Surrogate-model predictions for possibly hypothetical materials (not first-principles results).

Crystal  Symmetry  Functional  Remark  Result
bilayer ScOCl  -  ML-r²SCAN+rVV10  this method failed a lab check  interfacial work of separation 0.209 J/m^2
CuP₂Rh  P3m1, No. 156  ML-r2SCAN  -  intrinsic resistivity at 300 K 43.2 uOhm cm
V₅K₃SeO₁₆  P2₁, No. 4  ML-HSE06  -  predicted VBM–CBM gap 3.98 eV
cubic TaN(100) with a monoclinic AlNbO₄(001) overlayer  -  ML-r²SCAN+rVV10  this method failed a lab check  separation work 1.57 J/m^2